At the ML-r2SCAN+rVV10 level, melt-quenched amorphous 61.7SiO2·14.3Nb2O5·24GeO2 (remark: a learned potential made the glass) shows a formation energy E_f of -2.67 eV/atom.
According to ML-r2SCAN+rVV10, melt-quenched amorphous 90WO3·10SiO2 (remark: a learned potential made the glass) has a formation energy E_f of -2.26 eV/atom.
According to ML-r2SCAN+rVV10, amorphous Ge16Ag5Te79 (remark: a learned potential made the glass) has a formation energy E_f of 0.09 eV/atom.
At the ML-r2SCAN+rVV10 level, melt-quenched amorphous 32SnO2·25WO3·22SiO2·21ZnO (remark: a learned potential made the glass) shows a formation energy E_f of -2.12 eV/atom.
At the ML-r2SCAN+rVV10 level, amorphous Nb52Sb39Zn9 oxide (remark: a learned potential made the glass) shows a formation energy E_f of -2.25 eV/atom.
According to ML-r2SCAN+rVV10, melt-quenched amorphous 41.7SiO2·39.3WO3·15.5In2O3·3.6Nb2O5 (remark: a learned potential made the glass) has a formation energy E_f of -2.39 eV/atom.
According to ML-r2SCAN+rVV10, melt-quenched amorphous 34.4In2O3·47.3SnO2·18.3Al2O3 (remark: a learned potential made the glass) has a formation energy E_f of -2.09 eV/atom.
At the ML-r2SCAN+rVV10 level, melt-quenched amorphous Al26Ge33Se41 (remark: a learned potential made the glass) shows a formation energy E_f of -0.51 eV/atom.
According to ML-r2SCAN+rVV10, melt-quenched amorphous 43ZrO2·41TiO2·16HfO2 (remark: a learned potential made the glass) has a formation energy E_f of -3.53 eV/atom.
According to ML-r2SCAN+rVV10, melt-quenched amorphous 18.3Al2O3·36.7SnO2·23.7SiO2·21.3ZnO (remark: a learned potential made the glass) has a formation energy E_f of -2.40 eV/atom.
At the ML-r2SCAN+rVV10 level, melt-quenched amorphous 78.6Nb2O5·21.4WO3 (remark: a learned potential made the glass) shows a formation energy E_f of -2.73 eV/atom.
At the ML-r2SCAN+rVV10 level, melt-quenched amorphous Ga15Te62S23 (remark: a learned potential made the glass) shows a formation energy E_f of -0.15 eV/atom.